# Machine-learning estimates for known or invented materials

We ran ML-HSE06 on MgVF7 (space group Imma) and found that its predicted electronic band gap is 4.58 eV.
We ran ML-HSE06 on MnFeCu3TeSe4 (space group P-1) and found that its predicted electronic band gap is 0.00 eV.
We ran ML-DD-RSH-CAM with spin-orbit coupling on BaSr2Li12Sb6 (space group R-3m) and found that its predicted electronic band gap is 0.98 eV.
We ran ML-DD-r2SCANH on Mg4Zn2Cd3I18 (space group Fdd2) and found that its predicted electronic band gap is 4.57 eV.
We ran ML-HSE06 on K6MgCo3Cu2F18 (space group I-43m) and found that its predicted electronic band gap is 2.99 eV.
We ran ML-HSE06 on SnMoO5 (space group Cc) and found that its predicted electronic band gap is 3.35 eV.
We ran ML-HSE06 on InSn5Te4 (space group I4/mmm) and found that its predicted electronic band gap is 0.00 eV.
We ran ML-HSE06+D3 on PoGeS4 (space group P6_3/mmc) and found that its predicted electronic band gap is 0.71 eV.
When SnGeTe2 (space group R-3m) is calculated with ML-GW (G0W0@HSE06), the predicted electronic band gap is 0.34 eV.
When Y11Ga20AlO48 (space group C2) is calculated with ML-HSE06, the predicted electronic band gap is 5.04 eV.
When CeTiV2O6 (space group P1) is calculated with ML-HSE06, the predicted electronic band gap is 1.82 eV.
When CsScVF6 (space group Imma) is calculated with ML-HSE06, the predicted electronic band gap is 2.76 eV.
We ran ML-HSE06 on RbYPdO3 (space group C2/m) and found that its predicted electronic band gap is 2.30 eV.
We ran ML-GW (G0W0@r2SCAN) on La10Zn6O21 (space group P2_1) and found that its predicted electronic band gap is 4.09 eV.
We ran ML-HSE06 on CsScSe3 (space group Cmcm) and found that its predicted electronic band gap is 1.32 eV.
We ran ML-HSE06+D3 on CsCaCrCl6 (space group P312) and found that its predicted electronic band gap is 4.30 eV.
We ran ML-G0W0 with spin-orbit coupling on SrCI (space group C2/m) and found that its predicted electronic band gap is 5.31 eV.
When NiPtO2(OH) (space group Cmc2_1) is calculated with ML-HSE06, the predicted electronic band gap is 1.98 eV.
When EuUI6 (space group C2/c) is calculated with ML-HSE06, the predicted electronic band gap is 1.18 eV.
We ran ML-HSE06 on SrCa5As4 (space group C2/m) and found that its predicted electronic band gap is 1.10 eV.
We ran ML-HSE06 on CaNi3V4O12 (space group R-3) and found that its predicted electronic band gap is 2.06 eV.
When Cs3LiAlH8 (space group P-4m2) is calculated with ML-HSE06, the predicted electronic band gap is 1.77 eV.
When KSrI3 (space group R-3) is calculated with ML-HSE06, the predicted electronic band gap is 5.15 eV.
When BaZnV2O7 (space group Pnma) is calculated with ML-HSE06, the predicted electronic band gap is 4.58 eV.